# Properties predicted by machine learning for real and hypothetical materials

glassy Si₀.₆₉Ta₀.₃₁O₁.₆₂N₀.₃₆ was studied in ML-r2SCAN meta-GGA (remark: a learned potential made the glass), where its estimated gap with tail states equals 2.69 eV.